# Neural-network predictions for materials that may not exist

* BiGaO₃(100)/Ca₃AsN(100) interface: ML-r2SCAN+rVV10 with HSE06 band edges valence band offset (film relative to the substrate) -2.34 eV
* BiAlO₃(11-20)/CsCl(110) interface: ML-r2SCAN+rVV10 with HSE06 band edges valence band offset (film relative to the substrate) 0.63 eV
* F-43m BN(110) on Pbcn BiVO4(010): ML-r2SCAN+rVV10 with HSE06 band edges valence band offset (film relative to the substrate) 1.07 eV
* Li₂O(111)/InP(100) interface: ML-r2SCAN+rVV10 with HSE06 band edges valence band offset (film relative to the substrate) -1.73 eV
* BaCu₄S₃(010)/Na₂Se(110) interface, lattice match 3: ML-r2SCAN+rVV10 with HSE06 band edges valence band offset (film relative to the substrate) 1.36 eV
* P-1 CaGe2O5(010) on P21/c TaON(100): ML-r2SCAN+rVV10 with HSE06 band edges valence band offset (film relative to the substrate) -1.61 eV
* Tb₂O₂Te(101)/SnNb₂O₆(100) interface: ML-r2SCAN+rVV10 with HSE06 band edges (remark: 4f levels left out) valence band offset (film relative to the substrate) 1.23 eV
* Ar(110)/SiC₂N₄(110) interface, lattice match 3: ML-r2SCAN+rVV10 with HSE06 band edges valence band offset (film relative to the substrate) -3.53 eV